Properties predicted by machine learning for materials that may not exist (not first-principles results).

Calculations on Hf₂O₆PdRh in #148 (T = 300 K) with ML-r2SCAN meta-GGA yield a median lifetime (heat carriers) of 15 ps.